These calculated values have been blurred a little, so none is exact

Compound	Space group	System	Method	Result
C	Fd-3m	Al on C's site next to Sn on C's site	approximate hybrid DFT (HSE06)	complex binding energy for Al_C¹⁺ + Sn_C⁰ -> (Al_C–Sn_C)¹⁺ (isolated defects minus complex) 3.96 eV
cubic InP	F-43m	Be-P pair (Be_In–P_In)	approximate hybrid DFT (HSE06)	complex binding energy for Fermi level at the conduction band minimum (isolated defects minus complex) 0.26 eV
rhombohedral perovskite LaAlO₃	-	N-N pair (N_O–N_O)	approximate hybrid DFT (HSE06)	transition level ε(0/2-) measured from the VBM 2.43 eV
4H-SiC	-	B-Cl pair (B_Si–Cl_C)	approximate hybrid DFT (HSE06)	transition level ε(1+/0) measured down from the CBM 0.93 eV